# Values estimated by a neural network for real and hypothetical materials (not calculations)

Task: estimate the ML-r²SCAN+rVV10 result for Fm-3m PbS(100) on P4/nmm TmOI(001) (remark: this method failed a lab check).
Answer: separation work 0.29 J/m^2